Estimates, from a fitted model

For each compound: ML-estimated band gap [eV]; ML-estimated volume per atom [Å³/atom]; ML-estimated point of fusion [K]; ML-estimated Vickers hardness [gigapascals]; ML-estimated polycrystalline shear modulus [GPa]
Ca3In3N5 (C2/c, monoclinic) is 1.69 15.4 1600 7.0 58
AlAs0.96N0.04 (F-43m) is 2.02 22 1800 6.0 42.9
Gd2ZnGeO6 is 5.27 11.7 1900 8.8 69
Ga7AlSb8 is 0.86 29 960 4.30 33.0
Er1.8PbC0.2O4 is 3.36 15.0 1700 5.6 43.6
AgSn0.85Sb0.15Se2 is 0.80 24 890 1.15 16.3
Al2GeCS7 is 3.28 24 820 2.17 11.0
CeGa0.12In2.88S6 is 1.32 23 1400 2.67 26.2
Fe0.75Eu0.25AgSe2 is 0.54 23 1000 1.47 16.2
Zn2GdAl0.05In0.95Te5 is 1.29 30 1200 1.88 18.1
Y3CuSbO9 is 2.35 12.6 1900 9.3 64
Na3ScN0.3O2.7 is 3.51 13.8 1400 3.28 36.9
Cs2PtI5.12Cl0.88 (Fm-3m) is 1.29 39 740 0.78 6.4
Ga0.01Y2.99Al5O12 is 6.45 10.8 2200 16.6 110
Sr2MnOsO6 is 0.57 12.5 1700 8.5 54
SrLa2Te3O10 is 3.80 16.5 1400 4.02 29.3
Zr2O0.99Al0.01P2 is 0.83 17.2 2000 8.0 62
BiTe3SbHg3 is 0.31 30 670 0.96 13.6
Li2GeS4 is 2.78 21 860 2.14 16.1
CsIn0.17W1.83O6 is 3.35 15.9 1300 4.67 35.4
RbPr2TlS4 is 2.44 29 1500 1.89 22.9
Sn0.1W0.9S2 is 1.85 18.6 1500 6.0 37.6
ScH3 is 2.38 7.7 1200 6.8 59
Ba2HfSe2S2 is 1.50 29 1800 2.51 29.1